Estimated by a model fitted to DFT

Crystal	Symmetry	Case	Theory	Migration barrier [eV]
rock-salt MgO	Fm-3m	vacancy-assisted diffusion of substitutional Te on O sites, q=+2	surrogate r2SCAN	3.47
monoclinic ZrO2	P2_1/c	Lu_i migration, q=+1	ML-r2SCAN	2.38
hexagonal La2O3	P-3m1	Pd_i migration, q=+2	ML-predicted r2SCAN	1.49
rutile TiO2	P4_2/mnm	vacancy-assisted diffusion of substitutional P on O sites, q=+1	ML-predicted HSE06	1.7
diamond-cubic C	Fd-3m	vacancy-assisted diffusion of substitutional S on C sites, q=-2	ML-predicted HSE06	7.83
wurtzite ZnO	P6_3mc	Si_i migration, q=+2	surrogate HSE06	1.04
β-Si3N4	P6_3/m	Fe_i migration, q=+2	estimated r2SCAN	0.36
garnet Y3Al5O12	Ia-3d	Ru_i migration, q=+1	ML-estimated HSE06	1.01
fluorite-type CaF2	Fm-3m	Pd_i migration, q=0	ML-estimated HSE06	0.71
corundum Al2O3	R-3c	Mn_i migration, q=0	ML-estimated r2SCAN	2.36
3C-SiC	F-43m	vacancy-assisted diffusion of substitutional H on Si sites, q=-1	ML-estimated r2SCAN	4.44
zinc-blende ZnS	F-43m	W_i migration, q=+1	estimated r2SCAN	1.04
GaN	P63mc	P migration by the vacancy mechanism, wurtzite, on N's site, paired with a vacancy of N, charge -1	surrogate r2SCAN	4.39
diamond-cubic Si	Fd-3m	Al_i migration, q=+3	estimated r2SCAN	0.93
fcc Pt	Fm-3m	vacancy-assisted diffusion of substitutional H on Pt sites	estimated r2SCAN	0.54
WC-type TaN	P-6m2	vacancy-assisted diffusion of substitutional Cd on Ta sites	ML-r2SCAN	3.21